Values estimated by a neural network for materials that may not exist:

With ML-r2SCAN+rVV10, we obtain for monoclinic RbKS5 in Cm an effective mass of a hole (m*h) of 1.8 mₑ.
Calculations on amorphous La40Al34Sr26 oxide with ML-r2SCAN+rVV10 (remark: a learned potential made the glass) yield a tensile modulus of 76 GPa.
With ML-r²SCAN, we obtain for an amorphous SiO2/HfO2 gate stack with 75% Sr–25% V oxide dipole layer (remark: a learned potential made the glass; this method failed a lab check; the HfO2 is largely crystalline) a shift in threshold voltage of -0.92 V.
Calculations on CaSnO3(0001) [R-3]/Nb3B4(001) [Immm] with ML-r2SCAN+rVV10 (remark: this method failed a lab check) yield a W_sep of 2.0 J/m^2.
With ML-r2SCAN+rVV10, we obtain for a-(GeO2)0.405(SnO2)0.405(In2O3)0.155(Ga2O3)0.036 (remark: a learned potential made the glass) a tensile modulus of 101 GPa.
Calculations on the (0001) surface plane of rhombohedral CsPd2Te3 in R-3m with ML-r2SCAN+rVV10 yield an E_surf of 0.2 J/m^2.
With ML-r²SCAN, we obtain for NaIn2Si3P9 in R3 a static dielectric constant κ of 14.
Calculations on orthorhombic LaZr2Ga in Cmcm with ML-r2SCAN, quasi-harmonic to first order yield an average linear CTE at room temperature (r2SCAN) of 10 ppm/K.
Calculations on SnPdPb in P41 with ML-PBEsol + spin-orbit coupling yield a ρ(300 K) of 42 μΩ-cm.
Calculations on largely disordered IrMg on amorphous HfO2 with 4.5 O/nm² between them with ML-r²SCAN (remark: a learned potential made the glass) yield an ideal work of separation with unrelaxed surfaces of 4.1 J/m^2.
With ML-r2SCAN+rVV10, we obtain for rhombohedral Zr3Ti3ZnSb in R3 a K0 of 111 GPa.
Calculations on In4H4Ga5N in P-1 with ML-r2SCAN+rVV10 yield a K0 of 37 GPa.
With ML-r2SCAN+U, we obtain for CuBe4CoO6 in R-3m an effective mass of a hole (m*h) of 4 mₑ.
With an ML model of the study of a defect (r2SCAN+rVV10, against HSE06's band edges), we obtain for the Se_{Sb} defect in cubic InSb in F-43m (remark: further charges may be stable) a ΔEf of the defect at midgap under optimal growth conditions for its formation of 0.3 eV.
Calculations on the Mg_{Pa} defect in cubic Pa6NpN12 in F-43m with ML-DD-RSH-CAM (remark: further charges may be stable) yield an acceptor ionization energy (0/−1) of 0.5 eV.
Calculations on orthorhombic Sn3AlN in Cmcm with ML-r2SCAN+rVV10 yield a K0 of 62 GPa.